Estimated by a model fitted to DFT

- film of Fm-3m K2Pt(110) on R-3m Cs2O(0001): ML-predicted r²SCAN+rVV10 ideal work of separation (W_sep) 0.26 J/m2
- film of Fd-3m YRh2(111) on Pm-3m LaCd(111): ML-predicted r²SCAN+rVV10 ideal work of separation (W_sep) 3.93 J/m2
- P6222 NbGe2(10-11) on P63/mmc Co(10-10): ML-predicted r²SCAN+rVV10 ideal work of separation (W_sep) 3.42 J/m2
- I4/mcm CuAl2(110) on Pmc21 ScAlN2(010) [wurtzite (10-10)]: ML-predicted r²SCAN+rVV10 (remark: this method failed a lab check: work of separation) ideal work of separation (W_sep) 1.99 J/m2
- film of I4/mcm Fe2B(001) on Pnma Sr3SiO(010): ML-predicted r²SCAN+rVV10 (remark: this method failed a lab check: work of separation) ideal work of separation (W_sep) 1.91 J/m2
- P4/mmm FePt(101) on Fm-3m CdO(100): ML-predicted r²SCAN+rVV10 (remark: this method failed a lab check: work of separation) ideal work of separation (W_sep) 1.32 J/m2
- film of C2/m CoGe(001) on Fd-3m Ge(111): ML-predicted r²SCAN+rVV10 (remark: this method failed a lab check: work of separation) ideal work of separation (W_sep) 2.82 J/m2
- film of Pm-3m TiRe(110) on P-4m2 InGaSb2(001) [zincblende (100)]: ML-predicted r²SCAN+rVV10 (remark: this method failed a lab check: work of separation) ideal work of separation (W_sep) 2.78 J/m2
- film of Fd-3m PrPt2(100) on Fm-3m ErAs(100): ML-predicted r²SCAN+rVV10 ideal work of separation (W_sep) 2.04 J/m2
- film of Fm-3m Rh(110) on Ibam V6Si5(011): ML-predicted r²SCAN+rVV10 ideal work of separation (W_sep) 5.3 J/m2
- A-type sesquioxide-structured La2O3(0001) covered by Zn(0001): ML-predicted r²SCAN+rVV10 (remark: this method failed a lab check: a work of adhesion's change between two substrates) separation work 0.62 J/m2
- Cmcm ZrSi2(010) on I4/mcm Hf2Si(101): ML-predicted r²SCAN+rVV10 ideal work of separation (W_sep) 3.61 J/m2
- film of I4/mmm Ba3In2O6(001) on I-42d CdSnAs2(100): ML-predicted r²SCAN+rVV10 ideal work of separation (W_sep) 0.66 J/m2
- film of Fd-3m HfMo2(100) on Pm-3m Ni3Si(100): ML-predicted r²SCAN+rVV10 ideal work of separation (W_sep) 5.09 J/m2
- film of C2/m Ni3Sn4(20-1) on P2_1/m NbSe3(001): ML-predicted r²SCAN+rVV10 ideal work of separation (W_sep) 0.93 J/m2
- ilmenite-structured ZnTiO3(10−14) covered by W(110): ML-predicted r²SCAN+rVV10 (remark: this method failed a lab check: a work of adhesion's change between two substrates) separation work 2.11 J/m2